Machine-learning estimates for real and hypothetical materials (not simulated directly).

Task: estimate the ML-r2SCAN with HSE06's shift result for amorphous Zr20.9Hf8.2Sr6.4O64.5 (remark: a learned potential made the glass; this method failed a lab check).
Answer: predicted Tauc optical gap 5.26 eV

Task: estimate the ML-r2SCAN with HSE06's shift result for amorphous Si87Al13 oxynitride with 62% N (remark: a learned potential made the glass; this method failed a lab check).
Answer: predicted Tauc optical gap 5.01 eV

Task: estimate the ML-r2SCAN with HSE06's shift result for 44.6HfO2·33.2ZrO2·18.7TiO2·3.6Ta2O5 glass (remark: a learned potential made the glass; this method failed a lab check).
Answer: predicted Tauc optical gap 4.41 eV

Q: What does ML-r2SCAN with HSE06's shift give for amorphous Sn25.3Hf6.2Zn2.7O65.8 (remark: a learned potential made the glass; this method failed a lab check)?
A: The predicted Tauc optical gap is 2.71 eV.